crystal  method  remark  result
amorphous Sc41Ta31Ge28 oxide  ML-HSE06  a learned potential made the glass  estimated bandgap with tail states 4.95 eV
glassy As49Sb42S9 (at.%)  ML-r²SCAN+D3  a learned potential made the glass  estimated band gap excluding tail states 1.10 eV
glassy Si0.77Sr0.23O0.98N0.53  ML-r²SCAN  a learned potential made the glass  estimated bandgap with tail states 3.38 eV
glassy Al2O3–Ta2O5–La2O3 (44 mol% Al2O3, 33 mol% Ta2O5, 23 mol% La2O3)  ML-HSE06  a learned potential made the glass  estimated bandgap with tail states 5.19 eV
glassy Si0.85La0.12Al0.03O1.4N0.35  ML-r²SCAN  a learned potential made the glass  estimated bandgap with tail states 3.54 eV
glassy Ga11Ge20As19Te43Se7 (at.%)  ML-r²SCAN+D3  a learned potential made the glass  estimated band gap excluding tail states 1.11 eV
amorphous La60Si31Al9 oxynitride with 31% N  ML-r²SCAN  a learned potential made the glass  estimated bandgap with tail states 2.98 eV
glassy Sr0.37Al0.37Si0.26O1.05N0.26  ML-r²SCAN  a learned potential made the glass  estimated bandgap with tail states 3.05 eV
glassy MgO–SiO2–SrO (44 mol% MgO, 43 mol% SiO2, 13 mol% SrO)  ML-HSE06  a learned potential made the glass  estimated bandgap with tail states 5.35 eV
amorphous Sb12Se8S80  ML-HSE06  a learned potential made the glass  estimated band gap excluding tail states 2.43 eV
glassy Te0.56Ta0.25Y0.19O1.24N0.53  ML-r²SCAN  a learned potential made the glass  estimated bandgap with tail states 2.17 eV
amorphous As35Ge20Ga11S34  ML-r²SCAN+D3  a learned potential made the glass  estimated band gap excluding tail states 1.55 eV
glassy As24Te36Se11S29 (at.%)  ML-r²SCAN+D3  a learned potential made the glass  estimated band gap excluding tail states 1.28 eV
glassy SiO2–Y2O3–Sc2O3 (82.4 mol% SiO2, 14.7 mol% Y2O3, 2.9 mol% Sc2O3)  ML-HSE06  a learned potential made the glass  estimated bandgap with tail states 5.86 eV
glassy Ga10As15Te9Se66 (at.%)  ML-r²SCAN+D3  a learned potential made the glass  estimated band gap excluding tail states 1.36 eV
amorphous La41Si33Al26 oxide  ML-r²SCAN  a learned potential made the glass  estimated bandgap with tail states 4.42 eV
glassy Si0.41Sc0.3Al0.22La0.07O1.02N0.46  ML-HSE06  a learned potential made the glass  estimated bandgap with tail states 4.23 eV
amorphous Ge28Ga21Te51  ML-r²SCAN+D3  a learned potential made the glass  estimated band gap excluding tail states 1.16 eV
glassy Ga10Si41As34S15 (at.%)  ML-HSE06  a learned potential made the glass  estimated band gap excluding tail states 2.04 eV
glassy SiO2–Y2O3 (93.6 mol% SiO2, 6.4 mol% Y2O3)  ML-HSE06  a learned potential made the glass  estimated bandgap with tail states 6.11 eV
glassy SiO2–TiO2–Al2O3 (68.1 mol% SiO2, 22 mol% TiO2, 9.9 mol% Al2O3)  ML-r²SCAN  a learned potential made the glass  estimated bandgap with tail states 3.20 eV
glassy Si0.77Ta0.15Sc0.08O1.17N0.58  ML-r²SCAN  a learned potential made the glass  estimated bandgap with tail states 2.61 eV
glassy Ga12Ge4Te44S40 (at.%)  ML-r²SCAN+D3  a learned potential made the glass  estimated band gap excluding tail states 1.05 eV
glassy Sb23Te77 (at.%)  ML-r²SCAN+D3  a learned potential made the glass  estimated band gap excluding tail states 0.85 eV